Estimates, from a fitted model

IIRC the ML-estimated fundamental gap of KSiCdO3F [P-6m2] is around 4.89 eV.
The ML-estimated coefficient of thermal conductivity of Ho3Al5O12, for what it's worth, is 7.1 W/(m K).
Correction: the ML-estimated volume per atom of Rb3FeC6O6 is 15.6 Å³.
// Eu2B5FO9: ML-estimated mean atomic volume is 10.32 Å³ per atom